{"formula": "Au3Pt2CoZnY2", "sg": "P1", "xc": "ML-r2SCAN meta-GGA", "11 component of the elastic stiffness tensor in Voigt notation [GPa]": 169}
{"formula": "Ni2V4NpKO14", "sg": "C2/m", "xc": "ML-r2SCAN shifted to the HSE06 gap", "α at 589 nm (direct transitions only) [per μm]": 0.3}
{"formula": "RhPb15K8Fr8Cl48", "sg": "P-1", "xc": "ML-r2SCAN+rVV10", "cohesive energy (E_coh) [eV per atom]": 3.35}
{"formula": "TaZrRhO6", "sg": "I-4", "xc": "ML-HSE06 hybrid DFT", "electronic polarizability [Å³ per formula unit]": 14.6}